Surrogate-model predictions

the TbAs (100)/InGaO3 (0001) interface was studied in ML-r²SCAN+rVV10 (remark: this method failed a lab check: work of separation), where its work of separation equals 1.21 J/m^2.
Within ML-r²SCAN+rVV10, the PdSi (111)–La (111) interface (remark: this method has passed no lab check, and failed one on pairs that react) is found to have a work of separation of 2.99 J/m^2.
Within ML-r²SCAN+rVV10, the Pd4Se (100)/CaF2 (110) interface (remark: this method failed a lab check: work of separation) is found to have a work of separation of 0.65 J/m^2.
the fcc Co (111)/PaAs (100) interface was studied in ML-r²SCAN+rVV10, where its work of separation equals 3.61 J/m^2.
Within ML-r²SCAN+rVV10, the ZrN (100)/MnSb (10-10) interface is found to have a work of separation of 1.05 J/m^2.
the Ge (110)/AgAlS2 (101) interface was studied in ML-r²SCAN+rVV10, where its work of separation equals 1.08 J/m^2.
C2/m Pt3Si(11-1) on P42/mnm TiO2(101) was studied in ML-r²SCAN+rVV10 (remark: this method failed a lab check: work of separation), where its work of separation equals 1.69 J/m^2.
P63/mmc Zn(0001) on R-3m MgAl2Se4(0001) was studied in ML-r²SCAN+rVV10 (remark: this method failed a lab check: work of separation), where its work of separation equals 0.34 J/m^2.
Within ML-r²SCAN+rVV10, the Cu3Au (111)/BeO (0001)A interface (remark: this method failed a lab check: work of separation) is found to have a work of separation of 1.86 J/m^2.
Within ML-r²SCAN+rVV10, the Co2MnAl (111)/Cr (100) interface is found to have a work of separation of 4.38 J/m^2.
the Pt (110)/SrIn2O4 (100) interface was studied in ML-r²SCAN+rVV10 (remark: this method failed a lab check: work of separation), where its work of separation equals 2.15 J/m^2.
the SrHg (111)/In (101) interface was studied in ML-r²SCAN+rVV10, where its work of separation equals 1.29 J/m^2.